A S_i center in aluminum tin oxide Al2SnO5 (Cmcm, no. 63) was studied in an ML model of the study of a defect (r2SCAN, against HSE06's band edges) (remark: further charges may be stable), where its defect formation energy E_f (E_F at midgap, most favorable chemical potentials) equals 3.19 eV. Within ML-r2SCAN with HSE06 band edges, an O_Se center in IrSbSe (P2_13, no. 198) (at the defect's most favorable μ limit) (remark: further charges may be stable) is found to have an energy of defect formation with the Fermi level at the gap centre of 1.55 eV. Within an ML model of the study of a defect (r2SCAN, against HSE06's band edges), a Ni_i center in lanthanum bismuth oxide LaBiO3 (R3c, no. 161) (remark: further charges may be stable) is found to have a defect formation energy E_f (E_F at midgap, most favorable chemical potentials) of 2.06 eV. Within an ML model of the study of a defect (r2SCAN+rVV10, against HSE06's band edges), a H_i center in tin sulfide Sn2S3 (Pnma, no. 62) (remark: further charges may be stable) is found to have a defect formation energy E_f (E_F at midgap, most favorable chemical potentials) of 1.06 eV.